Properties predicted by machine learning (not first-principles results):

According to ML-r2SCAN+rVV10, amorphous Zn50Sb50 oxide (remark: a learned potential made the glass) has a Young's modulus of 90 GPa.
At the ML-r2SCAN+rVV10 level, the (11-1) surface of triclinic N$_{7}$H$_{12}$ in P-1 shows an ionization potential of 4.45 eV.
According to ML-DFT-HSE06, Si on B's site in Ba2Ca(BO3)2 in C2/m (remark: further charges may be stable) has a transition level above valence band (+1/0) of 3.65 eV.
At the ML-DFT-HSE06 level, the (11-3) surface of monoclinic Fe$_{2}$K$_{4}$O$_{5}$ in P2$_{1}$/c (from the bulk band edges) shows an ionization potential of 4.25 eV.
At the ML-DFT-r2SCAN level, a stack with a mixed oxide of boron (75%) and thulium (25%) between amorphous SiO$_{2}$ and amorphous HfO$_{2}$ (remark: a learned potential made the glass; this method failed a lab check; the HfO2 is largely crystalline) shows a threshold shift of -0.189 V.
According to ML-DFT-r2SCAN, the (001) surface of ThRhNi2 in Pnma has a work function of 3.91 eV.
According to an ML model of a dielectric-dependent hybrid with spin–orbit coupling, a sodium tantalate/strontium zirconate heterostructure, strained to KNbO$_{3}$ (001) (remark: this method failed a lab check) has a hole barrier from the first layer into the second of 0.32 eV.
According to ML-DFT-r2SCAN, the (100) surface of tetragonal Cu$_{2}$Pd$_{3}$W in P4/mmm has a work function of 4.49 eV.
According to ML-r2SCAN+rVV10, titanium trisulfide monolayer on a niobium nitride (100) electrode has a unrelaxed work of separation of 2.42 J/m².
At the ML-DFT-r2SCAN level, As in Co at 450 K shows a free energy of segregation to grain boundaries of -0.60 eV.
According to ML-DFT-r2SCAN, As in dilute solid solution in tetragonal magnesium metal (Mg) in I4/mmm has a heat of solution from its element of -0.83 eV.
At the ML-r2SCAN+rVV10 level, triclinic CsSe$_{4}$S$_{5}$ in P1 shows a mean lattice thermal conductivity with one isotope of each element at 300 K by the Boltzmann equation in r2SCAN of 0.39 W/(m K).
At the ML-r2SCAN+rVV10 with HSE06 band edges level, interstitial Cs in Cs5KBi2 in P-6m2 (in the growth that favours it most) (remark: further charges may be stable) shows a formation energy with Fermi level in mid gap of 0.19 eV.
At the ML-DFT-r2SCAN level, the tungsten carbide/zinc telluride (001) metal-semiconductor junction shows an interface energy of 2.78 J/m².
According to ML-r2SCAN+U, the (111) surface of double perovskite NbCoSr$_{2}$O$_{6}$ in Fm-3m (from the bulk band edges) has an ionization potential of 5.03 eV.
At the ML-DFT-r2SCAN level, monoclinic Zr$_{4}$Ge$_{3}$ in P2$_{1}$/m shows a formation energy of -0.89 eV/atom.
According to ML-DFT-r2SCAN, the crystalline W$_{3}$MoC$_{4}$/a-HfSiO$_{4}$ interface, interfacial oxygen 2 nm⁻² (remark: a learned potential made the glass) has a unrelaxed work of separation of 1.52 J/m².
According to ML-DFT-HSE06, a neutral Se vacancy in Ag2ZrTeSe6 in R3 (Se-rich) has a formation energy of 0.88 eV.
According to ML-DFT-r2SCAN, the (101) surface of TiVRu2 in P4/mmm has a surface energy of 2.76 J/m2.
According to an ML model of a dielectric-dependent hybrid with spin–orbit coupling, an Y$_{0.5}$Bi$_{0.5}$ScO$_{3}$/Na$_{0.5}$Ag$_{0.5}$TaO$_{3}$ heterostructure, strained to SrTiO$_{3}$ (001) (remark: this method failed a lab check) has an electron barrier from the first layer into the second of -1.23 eV.
At the ML-DFT-r2SCAN level, monoclinic HgCu$_{2}$PbSeS$_{3}$ in Cm shows an estimated band gap of 0.00 eV.
According to ML-r2SCAN+U, orthorhombic HgSr$_{3}$Cu$_{8}$B$_{8}$O$_{24}$ in P222 has an estimated band gap of 1.89 eV.
According to ML-r2SCAN+rVV10 with HSE06 band edges, tin monoxide monolayer on a niobium carbide (100) electrode (remark: this method failed a lab check) has an electron barrier of 1.34 eV.
According to ML-DFT-HSE06, cubic NiSr$_{3}$O$_{4}$ in Pm-3m has an electronic permittivity of 3.91.